Estimated by a model fitted to DFT

Pmn2_1 Cu2HgSiS4 (010)/I4/mmm Cs2HgO2 (101) stack; ML-r2SCAN+rVV10; work of separation 0.24 J m⁻²
Pm-3n Nb3Pt (110)/Pm-3m ScF3 (110) stack; ML-r2SCAN+rVV10 (remark: this method failed a lab check: work of separation); work of separation 1.23 J m⁻²
Fm-3m Ir(100) on I4/m Nb4N5(001); ML-r2SCAN+rVV10; work of separation 3.33 J m⁻²
Pm-3m HfIr3 (100)/P4_2/ncm AuI (001) stack; ML-r2SCAN+rVV10 (remark: this method failed a lab check: work of separation); work of separation 1.32 J m⁻²
Pm-3m SmRh(110) on P43212 ZnP2(001); ML-r2SCAN+rVV10 (remark: this method failed a lab check: work of separation); work of separation 1.89 J m⁻²
I4_1/amd Sn (110)/Pnma ZrPtGe (001) stack; ML-r2SCAN+rVV10; work of separation 2.32 J m⁻²
Fm-3m Pt (110)/Pm-3m ScPd3 (110) stack; ML-r2SCAN+rVV10; work of separation 5.25 J m⁻²
Pbcn W2C (111)/P4_2/mnm TaO2 (110) stack; ML-r2SCAN+rVV10; work of separation 2.58 J m⁻²
P6_3/mmc Sm (0001)/Fd-3m SrPd2 (111) stack; ML-r2SCAN+rVV10; work of separation 2.05 J m⁻²
I4/mcm Mo2B (211)/P4/mmm CuAu (101) stack; ML-r2SCAN+rVV10; work of separation 3.35 J m⁻²
rock salt-type NbN (001) covered by CuAu (101); ML-r2SCAN+rVV10 (remark: this method has passed no lab check, and failed one on pairs that react); work of separation 1.83 J m⁻²
Y-terminated aluminium diboride-type YB2 (11−21) covered by La (111); ML-r2SCAN+rVV10 (remark: this method has passed no lab check, and failed one on pairs that react); work of separation 1.83 J m⁻²